{"formula": "WRb2Br4Cl2", "sg": "C2/m, #12", "xc": "ML-r²SCAN+U+rVV10", "estimated energy band gap [eV]": 1.5}
{"formula": "CuEr2RbS4", "sg": "Cmcm, #63", "xc": "ML-r2SCAN meta-GGA", "αV/3 at 300 K [ppm/°C]": 14}
{"formula": "film of AuGa on α-Ga2O3(0001)", "xc": "ML-r2SCAN meta-GGA", "specific interfacial energy [J/m²]": 1.0}
{"formula": "β-Al0.75In0.25GaO3/β-Al1.25In0.25Ga0.5O3, (010) orientation, at the in-plane lattice constant of β-In0.25Ga1.75O3", "xc": "an ML model of a dielectric-dependent hybrid + SOC", "remark": "this method failed a lab check", "valence band step from β-Al1.25In0.25Ga0.5O3 to β-Al0.75In0.25GaO3 [eV]": 0.2}